These calculated values have been blurred a little, so none is exact.

We report the approximate r2SCAN (VASP, relaxed) segregation energy from the bulk for substitutional B on Si site 3 (4 Ti and 2 Si neighbors) in layer 1 of the a-Ti₀.₅₀Si₀.₅₀/Si interface (sample 14) as 0.4 eV.
The approximate r2SCAN (VASP, unrelaxed, k points: 8) number for the segregation energy from the bulk of As substituting for Ge in plane 3 (site 1, 4 Ge neighbors) at the a-Ti₀.₅₀Ge₀.₅₀/Ge interface, sample 2 is about -0.45 eV.
The entry for substitutional Sn on Si site 1 (3 Ti and 3 Si neighbors) in layer 1 of the a-Ti₀.₅₀Si₀.₅₀/Si interface (sample 7) records the approximate r2SCAN (VASP, relaxed, k points: 4, spin orbit: False) segregation energy from the bulk as 0.31 eV.
If you need the segregation energy from the bulk for substitutional Ga on Si site 2 (1 Ti and 4 Si neighbors) in layer 2 of the a-Ti₀.₅₀Si₀.₅₀/Si interface (sample 7), approximate r2SCAN (Ansatz, on VASP's structure) gives about -0.72 eV.
Within the approximate r2SCAN (Ansatz, on VASP's structure) approximation, the segregation energy from the bulk for a substitutional gallium dopant at the a-Ti₀.₅₀(Si,Ge)0.50-on-Si₀.₅Ge₀.₅ contact (wide sample 7, atomic layer 2, Si site 1, neighbouring atoms: 2 Ge and 2 Si) takes the value about -0.62 eV.
Within the approximate r2SCAN (Ansatz, unrelaxed) approximation, the segregation energy from the bulk for Ga for Si in plane 2 (site 3, with 2 Ge and 2 Si as neighbours) at a contact of amorphous Ti0.50(Si,Ge)0.50 on Si0.5Ge0.5, wide sample 6 takes the value about -0.1 eV.
The segregation energy from the bulk obtained with approximate HSE06 with spin–orbit coupling for Sn substituting for Ge in plane 2 (site 4, 2 Ge and 2 Si neighbors) at the a-Ni₀.₅₀(Si,Ge)0.50/Si₀.₅Ge₀.₅ interface, sample 2 is -0.04 eV.
Approximate r2SCAN (VASP, relaxed) puts the segregation energy from the bulk for Al substituting for Si in plane 3 (site 4, 4 Si neighbors) at the a-Ti₀.₃₃Si₀.₆₇/Si interface, sample 2 at about -0.67 eV.
The predicted segregation energy from the bulk for the B impurity occupying Si site 2 in the amorphous Ti₀.₅₀Si₀.₅₀ contact film on Si (sample 3, neighbouring atoms: 4 Ti and 4 Si), using approximate HSE06 (VASP, unrelaxed, k points: 2), is -0.82 eV.
The approximate r2SCAN (Ansatz, on VASP's structure) data give the segregation energy from the bulk for As for Si in plane 1 (site 3, with 6 Ti and 2 Si as neighbours) at a contact of amorphous Ti0.50Si0.50 on Si, sample 11 as about -0.95 eV.
Within approximate HSE06 with spin–orbit coupling, the segregation energy from the bulk for Se substituting for Si in plane 3 (site 5, 4 Si neighbors) at the a-Ti₀.₅₀Si₀.₅₀/Si interface, wide sample 7 comes to -1.36 eV.
For the segregation energy from the bulk for sample 11 of the Si₀.₅Ge₀.₅/amorphous Ti₀.₅₀(Si,Ge)0.50 junction with P in place of Si at film site 1 (neighboring atoms: 2 Ge and 2 Si), the approximate HSE06 (Ansatz, unrelaxed) value is about -1.0 eV.
The segregation energy from the bulk obtained with approximate r2SCAN (VASP, relaxed) for Ga substituting for Ge in plane 5 (site 3, 1 Ge and 3 Si neighbors) at the a-Ti₀.₃₃(Si,Ge)0.67/Si₀.₅Ge₀.₅ interface, sample 4 is about -0.37 eV.
